Machine-learning estimates, not calculations

## CaF2 in Fm-3m, Hf migration by the interstitial mechanism, fluorite-type, charge +2
ML-estimated r2SCAN results
migration enthalpy: 2.19 eV